## I4/mmm In(110) on Pm-3m Po(110)
ML-r²SCAN+rVV10 results
remark: this method failed a lab check
work of separation: 0.91 J/m²

## I4/mmm BaO2(001) covered by P-3m1 HfS2(0001)
ML-r²SCAN+rVV10 results
remark: this method failed a lab check
work of separation: 0.34 J/m²

## P-6m2 MoP(0001) covered by P63/mmc NiSb(10-10)
ML-r²SCAN+rVV10 results
remark: this method failed a lab check
work of separation: 3.04 J/m²

## I-43d Sc4C3(100) covered by P212121 Ag2SiO3(011)
ML-r²SCAN+rVV10 results
remark: this method failed a lab check
work of separation: 3.22 J/m²

## Fm-3m HfN(100) covered by R-3m Sb(0001)
ML-r²SCAN+rVV10 results
remark: this method failed a lab check
work of separation: 1.15 J/m²

## C2221 BaNb2O6(021) covered by P-3m1 CaCd2As2(0001)
ML-r²SCAN+rVV10 results
remark: this method failed a lab check
work of separation: 0.55 J/m²

## F-43m ZnSe(100) on Pa-3 SrN2O6(100)
ML-r²SCAN+rVV10 results
remark: this method failed a lab check
work of separation: 0.30 J/m²

## I41/a CaMoO4(001) covered by I-43m Li3NbO4(100)
ML-r²SCAN+rVV10 results
remark: this method failed a lab check
work of separation: 0.86 J/m²

## Im-3m K(100) covered by P42/n Nb3Si(100)
ML-r²SCAN+rVV10 results
remark: this method failed a lab check
work of separation: 1.04 J/m²

## P42/mnm SnO2(101) covered by I4/mmm In(101)
ML-r²SCAN+rVV10 results
remark: this method failed a lab check
work of separation: 1.37 J/m²

## P4/nmm CaHI(001) covered by Immm V3B4(110)
ML-r²SCAN+rVV10 results
remark: this method failed a lab check
work of separation: 0.40 J/m²

## P-3m1 Li2CeP2(0001) covered by R-3c Al2O3(0001)
ML-r²SCAN+rVV10 results
remark: this method failed a lab check
work of separation: 1.69 J/m²

## I4/mcm CuAl2(110) covered by P213 CoSi(111), coincidence cell 4
ML-r²SCAN+rVV10 results
remark: this method failed a lab check
work of separation: 3.53 J/m²

## Fm-3m Cs2SnCl6(111) covered by Fm-3m LaS(100)
ML-r²SCAN+rVV10 results
remark: this method failed a lab check
work of separation: 1.20 J/m²

## Pbam Ru5Si3(010) on Pnma Co2Si(001)
ML-r²SCAN+rVV10 results
remark: this method failed a lab check
work of separation: 4.52 J/m²

## Fm-3m LiI(100) covered by I4/mmm HfH2(101)
ML-r²SCAN+rVV10 results
remark: this method failed a lab check
work of separation: 0.43 J/m²